Learned estimates of DFT results for real and hypothetical materials (not calculations)

[ML-r2SCAN+U] MgWF4 (Cmmm) (remark: without LO-TO splitting): highest Γ-point phonon frequency = 540 cm-1
[an ML model of a dielectric-dependent hybrid with spin–orbit coupling] interface of Pb0.5Sr0.5TiO3 with BiGaO3 on LSAT(001) (remark: this method failed a lab check): CBM of BiGaO3 relative to Sr0.5Pb0.5TiO3 = 0.6 eV
[ML-r²SCAN] GaLiCs2F6 (P-3m1, #164): electron effective mass m* = 0.5 m_0
[an ML model of a dielectric-dependent hybrid with spin–orbit coupling] β-Al0.5Ga1.5O3/β-Al1.5In0.5O3 on β-AlGaO3(−201) (remark: this method failed a lab check): CBM of β-Al1.5In0.5O3 relative to β-Al0.5Ga1.5O3 = 0.6 eV
[ML-HSE06 with spin–orbit coupling] interface of AlAs with Mg0.4375Hg0.5625S on InP(001) (remark: this method failed a lab check): CBM of Hg0.5625Mg0.4375S relative to AlAs = -0.8 eV
[ML-r²SCAN] ScMnKS3 (Cmcm, #63), V_Sc^0, under scandium-rich conditions: E_f = 7.5 eV
[ML-r²SCAN] Be2Ge5N8 (I41/amd), (001) surface: E_surf = 1.8 J/m²
[ML-HSE06 with spin–orbit coupling] interface of AlAs with Ga0.6875In0.3125P on In0.375Al0.625As(001) (remark: this method failed a lab check): VBM of AlAs relative to In0.3125Ga0.6875P = -0.2 eV